LaCrSeO6 (P-31c), at 300 K / ML-r²SCAN+U / isotopically pure lattice thermal conductivity: 7.5 W/(m K)
AuGeAs (C2), Si on As's site / ML-DD-RSH-CAM (remark: further charges may be stable) / transition level above valence band (+1/0): 0.01 eV
monoclinic NaCdSbS3 (C2/c, No. 15) / ML-HSE06, on the structure from r²SCAN+rVV10 / electronic permittivity in HSE06: 6.03
Ti5Al2C3(0001) (R-3m)/BiOF(001) (P4/nmm) / ML-r²SCAN+rVV10 (remark: this method failed a lab check) / work of separation: 2.88 J/m²
orthorhombic MgAl2GeSb4 (P2221, No. 17) / ML-r²SCAN+rVV10 / mean lattice thermal conductivity with one isotope of each element at 300 K by the Boltzmann equation in r2SCAN: 15.7 W/(m K)
CuPd(110) on Sr-ended SrVO3(001) (cubic perovskite structure) / ML-r²SCAN+rVV10 (remark: this method failed a lab check) / work of separation: 1.28 J/m²
Ni3PdRh4 (P-6m2) / ML-r²SCAN+rVV10 / estimated band gap: 0.00 eV
PtTe/single-layer Bi2Te3 / ML-r²SCAN+rVV10 with HSE06 band edges (remark: this method failed a lab check) / electron barrier: -0.27 eV
amorphous Ta29Si7Te64 / ML-r²SCAN with HSE06's shift (remark: a learned potential made the glass; this method failed a lab check) / estimated Tauc gap: 1.33 eV
Os(0001)/single-layer WSSe (Se side down) / ML-r²SCAN+rVV10 / unrelaxed work of separation: 1.15 J/m²
In0.25Al0.1875Ga0.5625As/GaP, (001) orientation, at the in-plane lattice constant of GaAs / ML-HSE06 + spin-orbit coupling (remark: this method failed a lab check) / electron barrier from the first layer into the second: 0.05 eV
RbNdS2(10-14) (R-3m)/CaZnF4(101) (I41/a) / ML-r²SCAN+rVV10 (remark: this method failed a lab check) / work of separation: 1.08 J/m²
crystalline Ru3TaAg4 on top of a-Al2O3 / ML-r²SCAN (remark: a learned potential made the glass; this method failed a lab check) / effective work function: 4.30 eV
triclinic NaFeH4P4O14 (P-1, No. 2) / ML-r²SCAN+U+rVV10 and HSE06 / static permittivity: 6.32
orthorhombic Cr3Ir2PdZn2Al (Amm2, No. 38) / ML-r²SCAN / plasma frequency: 2.22 eV
tetragonal Au8Zn (I4/mmm, No. 139), (100) facet / ML-RPBE / adsorption energy of Cl by RPBE: -0.35 eV
monoclinic Y17Bi3HF59 (Pm, No. 6) / ML-r²SCAN / shear modulus: 48.3 GPa
tetragonal MnFeNi4Rh2 (P42/mnm, No. 136) / ML-r²SCAN / resistivity at 300 K: 7.4 μΩ cm
MoB(001) (I41/amd)/GeO2(10-11) (P3121), lattice match 4 / ML-r²SCAN+rVV10 (remark: this method failed a lab check) / work of separation: 1.82 J/m²
orthorhombic Ni2SmSbO6 (Pnna, No. 52), neutral O-site vacancy, O-rich growth conditions / ML-r²SCAN / defect formation energy: 3.86 eV
tetragonal InTa2Fe2 (I4/mmm, No. 139) / ML-r²SCAN / estimated band gap: 0.00 eV
a-Ge0.7Al0.3O1.85/4H-SiC interface / ML-r²SCAN with hybrid band edges (remark: a learned potential made the glass; this method failed a lab check) / electron barrier: 0.17 eV
tetragonal Th6Cd2HgAs5P (P4/n, No. 85) / ML-r²SCAN+rVV10 / shear modulus: 43.3 GPa
LaAlO3/K0.5Ag0.5Ta0.5Nb0.5O3, (001) orientation, at the in-plane lattice constant of LSAT / an ML model of a dielectric-dependent hybrid + spin-orbit coupling (remark: this method failed a lab check) / electron barrier from the first layer into the second: -2.15 eV
amorphous Si48La47Ta5 oxynitride with 30% N / an ML model of a learned potential / density: 5.02 g/cm³
non-crystalline Al0.48La0.27Ga0.25Ox / ML-r²SCAN (remark: a learned potential made the glass) / formation energy: -3.09 eV/atom
monoclinic Y2CoMoC3 (C2/m, No. 12) / ML-r²SCAN, quasi-harmonic to first order / mean linear thermal expansion at 300 K by r2SCAN: 6.1 10⁻⁶/K
In0.75Ga0.25As0.4375P0.5625/AlAs1−xSbx (x = 0.5625), (110) orientation, at the in-plane lattice constant of GaSb / ML-HSE06 + spin-orbit coupling (remark: this method failed a lab check) / hole barrier from the first layer into the second: -0.11 eV
Rb3SrInNiF13 (P-1) / ML-HSE06 / estimated band gap: 2.60 eV
OsSi(100) (P213)/CuTe(001) (Pmmn) / ML-r²SCAN+rVV10 (remark: this method failed a lab check) / work of separation: 1.16 J/m²
triclinic Nb2As4O11 (P-1, No. 2) / ML-r²SCAN / mean electron mass: 3.4 electron masses
orthorhombic RaNi2P4 (Immm, No. 71), P_Ra–Ra_P double antisite, charge: 0 / ML-r²SCAN+rVV10 / energy to exchange two nearby atoms: 5.42 eV